At the ML-HSE06 + SOC level, Cd0.3125Mg0.6875Se/In0.9375Ga0.0625As0.5P0.5 on InP(001) (remark: this method failed a lab check) shows a valence band offset (Cd₀.₃₁₂₅Mg₀.₆₈₇₅Se relative to In₀.₉₃₇₅Ga₀.₀₆₂₅As₀.₅P₀.₅) of -1.22 eV.